Estimates for ideal, clean interfaces

## Cu2GeTe3 (010) (Imm2) on top of CdGeAs2 (110) (I-42d)
ML-predicted r2SCAN+rVV10 results
remark: this method failed a lab check: work of separation
work of separation: 1.02 J/m²

## CaIr2P2 (10-10) (P3_221) on top of SiO2 (110) (I-42d)
ML-predicted r2SCAN+rVV10 results
work of separation: 1.73 J/m²

## SrSn2As2 (0001) (R-3m) on top of Nd (0001) (P6_3/mmc)
ML-predicted r2SCAN+rVV10 results
work of separation: 1.41 J/m²

## LiRhO2 (0001) (R-3m) on top of FeAs2 (001) (Pnnm)
ML-predicted r2SCAN+rVV10 results
work of separation: 1.12 J/m²